crystal  symmetry  theory  optical absorption edge at 10 μm⁻¹ (direct transitions only) [eV]
boron arsenate  P2₁/c  ML-r2SCAN shifted to the HSE06 gap  7.3